A fitted model's guesses for real and hypothetical materials:

ML-r2SCAN+rVV10 predicts that Ca2Ta12Te21 (R-3) has a bulk modulus K of 54 GPa.
ML-HSE06+SOC gives the junction between Mg₀.₈₁₂₅Zn₀.₁₈₇₅S and Hg₀.₀₆₂₅Zn₀.₉₃₇₅S₀.₆₈₇₅Te₀.₃₁₂₅, (001) orientation, at the in-plane lattice constant of GaAs (remark: this method failed a lab check) a CBM of Hg₀.₀₆₂₅Zn₀.₉₃₇₅S₀.₆₈₇₅Te₀.₃₁₂₅ relative to Zn₀.₁₈₇₅Mg₀.₈₁₂₅S of -0.5 eV.
ML-r2SCAN+rVV10 predicts that amorphous Ti₀.₄₆Hf₀.₃₅B₀.₁Zr₀.₀₉OxNy (N/(N+O) = 0.16) (remark: a learned potential made the glass) has a mass density of 6.2 g/cm3.
ML-HSE06 predicts that the (11-20) surface of Mg13Se7S6 (R-3m) (from the bulk band edges) has an ionization potential of 5.5 eV.
ML-HSE06+SOC predicts that the junction between Cd₀.₆₈₇₅Mg₀.₃₁₂₅S₀.₃₇₅Te₀.₆₂₅ and CdS₀.₂₅Se₀.₆₈₇₅Te₀.₀₆₂₅, (110) orientation, at the in-plane lattice constant of ZnTe (remark: this method failed a lab check) has a VBM of Cd₀.₆₈₇₅Mg₀.₃₁₂₅S₀.₃₇₅Te₀.₆₂₅ relative to CdS₀.₂₅Se₀.₆₈₇₅Te₀.₀₆₂₅ of 0.4 eV.
an ML model of a dielectric-dependent hybrid+SOC predicts that the junction between Bi₀.₅La₀.₅ScO₃ and PbTiO₃, (001) orientation, at the in-plane lattice constant of PbTiO₃ (remark: this method failed a lab check) has a VBM of La₀.₅Bi₀.₅ScO₃ relative to PbTiO₃ of -0.1 eV.
ML-r2SCAN+rVV10 with HSE06 band edges predicts that orthorhombic BaPd(010)/tetragonal ScVO₄(101) (remark: this method failed a lab check) has a φ_Bn of 0.3 eV.
an ML model of the study of a defect (r2SCAN, against HSE06's band edges) gives interstitial Na in Bi7Ta3O18 (P1) (remark: further charges may be stable) a defect formation energy (DFE) with E_F at the center of the band gap, under defect-favoring growth conditions of 1.1 eV.
ML-r2SCAN+rVV10 predicts that the SnSe monolayer/Au(110) interface has a work of separation without relaxation of 1.1 J/m2.
ML-HSE06 predicts that PdPtAuAs (F-43m) has a predicted electronic band gap of 0.0 eV.
ML-r2SCAN+D4 gives La₂GeBr₂ (R3̄m, No. 166) (temperature: 300) an isotopically pure average lattice thermal conductivity at room temperature (r2SCAN, BTE) of 4 W/(m K).
ML-r2SCAN+rVV10 with HSE06 band edges gives P2/c MgWO4(010) on F-43m InP(110) a VBM of MgWO₄ relative to InP of -2.7 eV.
ML-r2SCAN predicts that HfSe (P6₃/mmc, No. 194) has a ħω_p of 2.9 eV.
an ML model of a dielectric-dependent hybrid+SOC predicts that β-Al0.75In0.5Ga0.75O3/β-Al0.75Ga1.25O3 on β-Al0.5Ga1.5O3(001) (remark: this method failed a lab check) has a CBM of β-Al₀.₇₅Ga₁.₂₅O₃ relative to β-Al₀.₇₅In₀.₅Ga₀.₇₅O₃ of 0.7 eV.
ML-r2SCAN and r2SCAN+rVV10 predicts that TeMoS₄ (Cmm2, No. 35) has a static dielectric constant of 12.
ML-r2SCAN with HSE06's shift predicts that amorphous Nb60Ba30La6Si4 oxide (remark: a learned potential made the glass; this method failed a lab check) has a predicted optical band gap E_g from the Tauc plot of 4.6 eV.
ML-r2SCAN predicts that La₄MgZnAg₂ (P3m1, No. 156) has a predicted electronic band gap of 0.0 eV.
ML-r2SCAN predicts that Pd solute in W at 850 K has a grain-boundary segregation free energy ΔG_seg of -1.5 eV.
ML-r2SCAN with HSE06 band edges predicts that a bismuth-on-strontium antisite defect in Sr₂Bi₂O₅ (Ima2, No. 46) (remark: further charges may be stable) has a (1+/0) level relative to the valence band maximum of 2.2 eV.
ML-HSE06 predicts that K₂Y₂B₂TeO₁₀ (P2₁/c, No. 14) has a predicted electronic band gap of 5.1 eV.
ML-r2SCAN predicts that amorphous Co₄₁Hf₁₉Nb₁₉Ni₂₁ (remark: a learned potential made the glass; the modulus is about 15% above a fully relaxed glass's) has a tensile modulus of 129 GPa.
ML-r2SCAN+rVV10 with HSE06 band edges gives a vacant silver site in La₃Ag₃Bi₄ (I4̄3d, No. 220) (under the most favorable growth conditions for the defect) (remark: further charges may be stable) a defect formation energy E^f for a mid-gap Fermi level of 0.1 eV.
ML-r2SCAN gives K₃Sr₂VO₆ (C2/m, No. 12) a m_h* of 4 m_0.
ML-HSE06+SOC gives the junction between CdSe and GaSb₀.₃₁₂₅As₀.₆₈₇₅, (001) orientation, at the in-plane lattice constant of InAs₀.₇₅P₀.₂₅ (remark: this method failed a lab check) a CBM of GaAs₀.₆₈₇₅Sb₀.₃₁₂₅ relative to CdSe of 0.2 eV.